Values estimated by a neural network for known or invented materials (not simulated directly):

Cs3GaC6N6 (P2_1/c) by ML-DFT-HSE06 => predicted band gap 7.10 eV
ordered Cd0.6Zn0.4Te0.2S0.8 (Imm2) by ML-r2SCAN+rVV10 => mean lattice thermal conductivity with one isotope of each element at 300 K by the Boltzmann equation in r2SCAN 4.4 W/(m K)
amorphous Si0.73Y0.2Hf0.07O1.9 by ML-DFT-r2SCAN (remark: a learned potential made the glass) => static dielectric constant 6.82
Sc7B6S6N (R-3m) by ML-r2SCAN, quasi-harmonic to first order => mean linear thermal expansion at 300 K by r2SCAN 8.4 10⁻⁶/K